Throughout this document, values are a machine-learned model's estimates of what the named functional would produce, not calculations or measurements. Some random noise has been added.

What does ML-estimated hybrid DFT (HSE06) give for the binding energy (neutral pair relative to its separate neutral parts, positive if bound) of the Mg_Mo substitutional defect with an extra scandium atom on the monolayer as its nearest neighbour in MoS<sub>2</sub> monolayer? 4.1 eV.
This section concerns the Cu-Nb pair (Cuᵢ–Nbᵢ) in germanium, whose E_b (energy released on pairing) for neutral pair from neutral constituents in ML-estimated hybrid DFT (HSE06) is 0.92 eV.
In ML-estimated DFT (r2SCAN), the work of separation associated with Sn(100) on LiNbO<sub>3</sub>(11-20) with 0.83 ML of boron trapped beneath the film (remark: not checked against measurements) is about 0.3 J/m².
Based on ML-estimated hybrid DFT (HSE06), the association energy (energy released on pairing) for neutral pair from neutral constituents for the Al–N complex (Al_{i}–N_{i}) in θ-Al2O3 (C2/m) is estimated at 5.7 eV.
For reference, the ML-estimated DFT (r2SCAN) bulk-to-interface transfer energy (dopant energy at the best interface site minus that in the semiconductor) for an extra boron atom between lattice sites at the plane of contact between Y<sub>3</sub>Si<sub>5</sub> and Ge(110) (remark: an idealized interface) is -3.0 eV.
For the binding energy (cost of moving the two defects far apart, all species neutral) for an added hafnium atom on top of the layer and an extra manganese atom on the monolayer side by side in WS<sub>2</sub> monolayer, the ML-estimated hybrid DFT (HSE06) value is 3.7 eV.
If ML-estimated r²SCAN+rVV10 is used for the CuAu(101)/TaC(001) interface after the addition of 10.1 atoms of hydrogen per square nanometre (remark: this method has passed no lab check, and failed one on pairs that react), the resulting relaxed film-substrate work of separation is about 1.2 J/m².
The best-site segregation energy (interface minus semiconductor interior) obtained with ML-estimated DFT (r2SCAN) for a single zinc atom replacing Si sitting between the a-TaYO<sub>4</sub> film and the Si(100) surface (remark: an idealized interface; a learned potential made the glass) is about -0.4 eV.
In this work, the binding energy (positive if they attract) (between neutral defects) for the As_O–Sb_O center in hexagonal La2O3 at the ML-estimated hybrid DFT (HSE06) level is 1.01 eV.
For Cu on Si's site next to interstitial Ti in diamond cubic Si (Fd-3m), the ML-estimated hybrid DFT (HSE06) E_b (neutral defects, isolated defects minus complex) is 2.51 eV.
We report the ML-estimated hybrid DFT (HSE06) association energy (neutral defects, energy cost of separating the pair) for a pair made of a Cd substitutional on Si and the Mo interstitial (Cd(Si)–Moᵢ) in 4H-silicon carbide as 3.73 eV.
The entry for the (Ag_i–N_O) defect complex in Cu2O (Pn-3m, No. 224) records the ML-estimated hybrid DFT (HSE06) binding energy of the complex (positive = bound) for neutral defects as about 1.9 eV.
In the ML-estimated r²SCAN+rVV10 description of Cr(110)/Zr-terminated Zr<sub>2</sub>SnC(0001) with silicon at a dose of 4.1e14 cm^-2 between film and substrate (remark: this method has passed no lab check, and failed one on pairs that react), the work of adhesion (energy per area to part the interface into relaxed surfaces, leaving the impurity where the energy is lower) is 3.4 J/m².
According to ML-estimated DFT (r2SCAN), the dopant segregation energy (positive if the dopant prefers the semiconductor interior to every interface site) for an interface between Li and Ge(111) containing the Ag_i defect (remark: an idealized interface) equals -1.90 eV.
Question: For aluminum on the Si sublattice placed at the Pt<sub>3</sub>In (relaxed from COD 9009698)-on-Si(110) interface (remark: an idealized interface), what is the interface segregation energy (referenced to the dopant inside the semiconductor, negative if the best interface site attracts it) in ML-estimated DFT (r2SCAN)? Answer: -1.98 eV.
The ML-estimated hybrid DFT (HSE06) prediction for the binding energy of the complex (neutral pair from neutral constituents, positive means attraction) of a Pt–C defect pair (Pt$_{\mathrm{i}}$–C$_{\mathrm{O}}$) in monoclinic ZrO$_{2}$ (P2$_{1}$/c) is 4.5 eV.
For interstitial aluminum at the interface between Ir<sub>2</sub>Si and Si(111) (remark: an idealized interface), we find the ML-estimated DFT (r2SCAN) segregation energy per dopant atom to be -3.7 eV.
ML-estimated r²SCAN+rVV10 | the TiN(001)/Pd<sub>2</sub>Si(11-21) interface after the addition of 2.8 atoms of nitrogen per square nanometre (remark: this method has passed no lab check, and failed one on pairs that react) | relaxed work of adhesion | about 1.79 J/m²
